Surrogate-model predictions

{"formula": "Cmcm SrSn(111) on P63/mmc Pm(0001)", "xc": "estimated r2SCAN+rVV10", "separation work [J m-2]": 1.51}
{"formula": "Na(110) on Ga2O3(11−20) (corundum structure)", "xc": "estimated r2SCAN+rVV10", "remark": "this method failed a lab check: a work of adhesion's change between two substrates", "ideal work of separation (W_sep) [J m-2]": 1.3}
{"formula": "Sb2Te(0001) (P-3m1)/Tl(0001) (P6_3/mmc)", "xc": "estimated r2SCAN+rVV10", "separation work [J m-2]": 0.54}
{"formula": "Au(111) (Fm-3m)/TiAl(101) (P4/mmm)", "xc": "estimated r2SCAN+rVV10", "separation work [J m-2]": 3.35}
{"formula": "Sb2Te(0001) (P-3m1)/YSi2(103) (I4_1/amd)", "xc": "estimated r2SCAN+rVV10", "separation work [J m-2]": 0.6}
{"formula": "NiSb2(110) (Pnnm)/SrTl(110) (Pm-3m)", "xc": "estimated r2SCAN+rVV10", "separation work [J m-2]": 1.57}
{"formula": "ZnAs2(100) (P2_1/c)/Cu3VS4(110) (P-43m)", "xc": "estimated r2SCAN+rVV10", "separation work [J m-2]": 0.78}
{"formula": "ZrSe3(001) (P2_1/m)/Sr2GeSe4(100) (Ama2)", "xc": "estimated r2SCAN+rVV10", "separation work [J m-2]": 0.32}
{"formula": "Ba2ZnO3(001) (C2/c)/CaSnO3(01-12) (R-3)", "xc": "estimated r2SCAN+rVV10", "separation work [J m-2]": 1.37}
{"formula": "YNi2(110) (Fd-3m)/RbLuSe2(0001) (R-3m)", "xc": "estimated r2SCAN+rVV10", "remark": "this method failed a lab check: work of separation", "separation work [J m-2]": 0.34}
{"formula": "Sn(101) (I4_1/amd)/Ba4As2O(001) (I4/mmm)", "xc": "estimated r2SCAN+rVV10", "remark": "this method failed a lab check: work of separation", "separation work [J m-2]": 1.05}
{"formula": "P21/m ZrTe3(001) on Fm-3m Mg2Sn(110)", "xc": "estimated r2SCAN+rVV10", "remark": "this method failed a lab check: work of separation", "separation work [J m-2]": 0.55}
{"formula": "PdCu3(100) (Pm-3m)/InBi(001) (P4/nmm)", "xc": "estimated r2SCAN+rVV10", "separation work [J m-2]": 1.57}
{"formula": "CuZn(110) bonded to Al-terminated LiAlO2(101)", "xc": "estimated r2SCAN+rVV10", "remark": "this method failed a lab check: a work of adhesion's change between two substrates", "ideal work of separation (W_sep) [J m-2]": 1.26}
{"formula": "Pm-3m FeCo(110) on Pm-3m MgPd(110)", "xc": "estimated r2SCAN+rVV10", "separation work [J m-2]": 3.25}
{"formula": "Zr(0001) (P6_3/mmc)/CsS(011) (Immm)", "xc": "estimated r2SCAN+rVV10", "remark": "this method failed a lab check: work of separation", "separation work [J m-2]": 1.89}